{"compound": "LiCs2FeS2", "space_group": "Ibam", "method": "ML-r2SCAN+rVV10", "conduction-band effective mass [mₑ]": 2.44}
{"compound": "Mn2Co4RhGa8", "space_group": "Pc", "system": "(001) slab", "method": "ML-RPBE", "E_ad of O using RPBE [eV]": 0.18}
{"compound": "Ni6InTe2", "space_group": "I-4m2", "method": "ML-r2SCAN+rVV10", "K_0 [GPa]": 128}
{"compound": "Sc2Mo2O7", "space_group": "I4_1/a", "method": "ML-r2SCAN+U", "direction-averaged coefficient of linear thermal expansion (CLTE) at 300 K [×10⁻⁶ K⁻¹]": 9.7}
{"compound": "amorphous silicon-tellurium-selenium (13 at.% Si, 32 at.% Te and 55 at.% Se)", "method": "ML-r2SCAN+D3", "remark": "a learned potential made the glass", "predicted band gap excluding tail states [eV]": 1.32}
{"compound": "amorphous arsenic-tellurium-selenium (6 at.% As, 24 at.% Te and 70 at.% Se)", "method": "ML-r2SCAN with HSE06's shift", "remark": "a learned potential made the glass; this method failed a lab check", "predicted Tauc-plot optical bandgap [eV]": 0.99}
{"compound": "Al(001) on W2C(101) (ζ-Fe2N structure)", "method": "ML-r2SCAN+rVV10", "remark": "this method failed a lab check", "work of interfacial separation per unit area [J m⁻²]": 3.48}
{"compound": "Ir3Pt19Ni2Si12", "space_group": "P-42m", "method": "ML-DFT (r2SCAN)", "K_0 [GPa]": 235}
{"compound": "MgMoO4", "space_group": "C2/m", "system": "(001) surface", "method": "ML-r2SCAN+U+rVV10", "ionisation energy [eV]": 7.76}
{"compound": "monoclinic Al2O3 (100)/RbSmS2 (10-11), coincidence cell 2", "method": "ML-r2SCAN+rVV10 with HSE06 band edges", "remark": "4f levels left out", "E_v(Al2O3) - E_v(RbSmS2) [eV]": -1.99}
{"compound": "Ba6TlIn3Sb2P6", "space_group": "P2", "system": "vacant Tl site (Vac_Tl), at the defect's most favorable μ limit", "method": "ML-r2SCAN+rVV10 with HSE06 band edges", "remark": "further charges may be stable", "defect formation energy with E_F halfway between the VBM and CBM [eV]": 1.19}
{"compound": "Mn2Ni3In", "space_group": "P-3m1", "system": "(10-13) slab", "method": "ML-DFT (r2SCAN)", "specific surface energy [J m⁻²]": 1.69}
{"compound": "amorphous Hf-La-Y-O (cation ratio Hf:La:Y = 64:27:9)", "method": "ML-r2SCAN with HSE06's shift", "remark": "a learned potential made the glass; this method failed a lab check", "predicted Tauc-plot optical bandgap [eV]": 5.49}
{"compound": "Sr2ScWO6", "space_group": "P-1", "system": "(010) slab", "method": "ML-DFT (r2SCAN)", "ionisation energy [eV]": 3.12}
{"compound": "AsO3", "space_group": "Cm", "method": "ML-r2SCAN+rVV10", "conduction-band effective mass [mₑ]": 1.15}
{"compound": "Si10H6Br2O2S3", "space_group": "P-1", "method": "ML-r2SCAN+rVV10", "predicted E_g [eV]": 2.38}
{"compound": "W (110) deposited on SiC (110) (zinc blende type)", "method": "ML-r2SCAN+rVV10", "remark": "this method failed a lab check", "work of interfacial separation per unit area [J m⁻²]": 4.24}
{"compound": "Rb2Na2MgAs2", "space_group": "I4/mcm", "method": "ML-r2SCAN+rVV10", "hole eff. mass [mₑ]": 1.57}
{"compound": "Rb2ZnSnH6", "space_group": "R-3m", "method": "ML-DFT (r2SCAN)", "clamped-ion permittivity ε_∞ computed with the r2SCAN functional": 3.15}
{"compound": "TiZr3O8", "space_group": "P-1", "system": "O vacancy diffusion, ion charge: -2, path: the easiest", "method": "ML-HSE06 on a learned potential's paths", "migration energy [eV]": 0.75}
{"compound": "1L MoTe2/NbC (100)", "method": "ML-r2SCAN+rVV10 with HSE06 band edges", "remark": "this method failed a lab check", "electron injection barrier [eV]": 0.25}
{"compound": "CuGe2NH2Br", "space_group": "P-1", "system": "(01-1) slab, from the bulk band edges", "method": "ML-hybrid DFT (HSE06)", "ionisation energy [eV]": 5.14}
{"compound": "amorphous Ta0.6Tb0.4O2.1/4H-SiC interface", "method": "ML-r2SCAN with hybrid band edges", "remark": "a learned potential made the glass; this method failed a lab check; 4f levels left out", "electron tunneling barrier [eV]": 0.31}
{"compound": "amorphous Zn-Si-In-O (cation ratio Zn:Si:In = 56:23:21)", "method": "ML-r2SCAN+rVV10", "remark": "a learned potential made the glass", "E [GPa]": 90}
{"compound": "Pd", "space_group": "Im-3m", "system": "dilute Cu solute", "method": "ML-DFT (r2SCAN)", "solution energy referenced to the solute's elemental chemical potential [eV]": -0.18}
{"compound": "Hf3Pd4As4", "space_group": "Fddd", "method": "ML-r2SCAN, quasi-harmonic to first order", "average linear CTE at 300 K (r2SCAN) [×10⁻⁶ K⁻¹]": 10.5}
{"compound": "SnO2 (110)/ZnTe (110)", "method": "ML-r2SCAN+rVV10 with HSE06 band edges", "E_v(SnO2) - E_v(ZnTe) [eV]": -2.85}
{"compound": "SeCu8", "space_group": "I4/mmm", "method": "ML-DFT (r2SCAN)", "elastic shear modulus [GPa]": 37.6}
{"compound": "Yb(BH4)2", "space_group": "Fddd", "method": "ML-DFT (r2SCAN)", "conduction-band effective mass [mₑ]": 0.70}
{"compound": "Eu2Mg4Ge5O16", "space_group": "Cm", "method": "ML-DFT (r2SCAN)", "remark": "without LO-TO splitting", "ω_max(Γ) [cm^-1]": 815}
{"compound": "LaSc0.25Ga0.75O3/Pb0.5Sr0.5HfO3 heterostructure (substrate: SrSnO3(001))", "method": "an ML model of a dielectric-dependent hybrid+SOC", "remark": "this method failed a lab check", "E_v(LaGa0.75Sc0.25O3) - E_v(Sr0.5Pb0.5HfO3) [eV]": -0.77}
{"compound": "Ba5Sn3", "space_group": "P6_3/mcm", "system": "(0001) slab", "method": "ML-r2SCAN+rVV10", "workfunction [eV]": 2.07}